Estimates, from a fitted model

For each compound: ML-estimated band gap [eV]; ML-estimated polycrystalline Young's modulus [GPa]
lead(IV) sulfide: 1.08 63
Al$_{3}$Se$_{5}$: 3.05 53
Al$_{0.62}$Cu$_{0.65}$Si$_{0.0577}$Ge$_{0.3273}$O$_{2}$: 3.16 110
Zn$_{8}$HgGe$_{2}$S$_{13}$: 2.79 72
RbAsPbO4: 3.89 45
Sr3TiMnO7: 2.19 200
GaZnO$_{2}$: 3.37 130
Cs$_{2}$NaCe$_{0.29}$Sb$_{0.71}$Cl$_{6}$: 2.83 23
In$_{4}$Bi$_{2}$Te$_{9}$: 0.50 42
Pd0.8Cu0.2AlI4: 2.33 17
BaCuSe$_{0.8}$Te$_{0.2}$F: 2.71 67
CrTa$_{0.6}$Nb$_{0.4}$O$_{4}$: 2.52 280
Sr$_{0.07}$Hg$_{0.93}$Te: 0.32 36
Ba$_{2.91}$Sr$_{0.09}$P$_{3}$BrO$_{10}$: 6.60 72
TlH$_{2}$(BrO$_{3}$)$_{3}$: 4.21 28
K$_{0.25}$Rb$_{0.75}$SbS$_{2}$: 2.01 23
Na$_{2}$O$_{9}$Si$_{3}$Ti (P6$_{3}$/m): 4.09 130
CuMo$_{3}$O$_{10}$: 2.24 66
NaGeSbS4 (Pnnm): 2.28 29
KGaH8N4: 4.07 36
In$_{1.5}$Ga$_{0.5}$HgSe$_{4}$: 1.56 45
Pb$_{0.05}$Cd$_{0.95}$I$_{2}$: 3.26 22
PrCu₀.₉Ni₀.₁SeO: 2.35 100
NaMg$_{3}$Zn$_{6}$SbSe$_{11}$: 2.23 48